Estimated by a model fitted to DFT

Task: estimate the ML-estimated r²SCAN+rVV10 result for a Cu2SiS3(010)/AlNbO4(110) junction.
Answer: work of separation 1.18 J/m²

Task: estimate the ML-estimated r²SCAN+rVV10 result for a Sn(100)/V(110) junction.
Answer: work of separation 3.03 J/m²

Task: estimate the ML-estimated r²SCAN+rVV10 result for a NbIr(100)/Ca3SiO(100) junction (remark: this method failed a lab check: work of separation).
Answer: work of separation 2.55 J/m²

Task: estimate the ML-estimated r²SCAN+rVV10 result for a TmIn3(110)/CuCrO2(1-102) junction (remark: this method failed a lab check: work of separation).
Answer: work of separation 1.39 J/m²